# Surrogate-model predictions for materials that may not exist (not calculations)

Task: estimate the ML model of a dielectric-dependent hybrid+SOC result for the BiScO3/Ba0.5Ca0.5Zr0.25Hf0.75O3 interface grown on BaSnO3(001) (remark: this method failed a lab check).
Answer: Ev(first layer) - Ev(second layer) 1.11 eV

Q: What does ML-DFT-r2SCAN give for Al3Ca3PdSi2 in P-62m?
A: The formation energy from the elements is -0.62 eV per atom.

Task: estimate the ML-DFT-r2SCAN result for the (010) surface of IrPt3Ge2 in Pmmm.
Answer: specific surface energy 1.57 J/m²

Q: What does ML-DFT-r2SCAN give for amorphous Ga78B19Co3 (remark: a learned potential made the glass)?
A: The ΔEf is 0.15 eV per atom.

Q: What does ML-optB86b-vdW give for S2Sc3Se in P63/mmc?
A: The formation energy from the elements is -1.95 eV per atom.

Q: What does ML-DFT-r2SCAN give for a (103)-oriented CuY surface in I41/amd?
A: The specific surface energy is 1.20 J/m².

Task: estimate the ML model of a dielectric-dependent hybrid+SOC result for Y0.5Bi0.5Al0.5Lu0.5O3/KTa0.25Nb0.75O3 on KTaO3(001) (remark: this method failed a lab check).
Answer: Ec(second layer) - Ec(first layer) -1.94 eV

Task: estimate the ML-DFT-r2SCAN result for the neutral iron vacancy (V_Fe) in FeMn3Ta4 in Pmmm (Fe-rich).
Answer: E_f 2.01 eV

Q: What does ML-r²SCAN+rVV10 give for monolayer WSSe (Se side down) on Rh(111)?
A: The unrelaxed work of separation W_sep is 1.23 J/m².

Task: estimate the ML-r²SCAN+rVV10 result for HfMnPtSb in Cmcm.
Answer: bulk elastic modulus 117 GPa

Q: What does ML-r²SCAN+rVV10 give for C8H24N6CuO4 in P-1?
A: The effective mass of a hole (m*h) is 22.9 m0.

Task: estimate the ML-r²SCAN+rVV10 with HSE06 band edges result for rhombohedral Ti2O3(11-20) deposited on hexagonal GaN(0001)B, lattice match 3 (remark: this method failed a lab check).
Answer: barrier height ΦBn 0.45 eV

Task: estimate the ML-DFT-PBEsol result for MgHfTa in Cmme.
Answer: G-modulus 41.5 GPa

Task: estimate the ML-DFT-r2SCAN result for Ru2WZr in P4/mmm.
Answer: formation energy from the elements -0.22 eV per atom

Q: What does ML-r²SCAN with hybrid band edges give for the a-Ti0.9Si0.1O2/InGaAs2 interface (remark: a learned potential made the glass; this method failed a lab check)?
A: The Ec(insulator) - Ec(semiconductor) is 1.56 eV.

Q: What does ML-r²SCAN+rVV10 give for Cd3Cs2S4 in Ibam (temperature: 300)?
A: The direction-averaged phonon thermal conductivity of the isotopically pure crystal at room temperature from the Boltzmann transport equation with r2SCAN is 0.75 W/(m·K).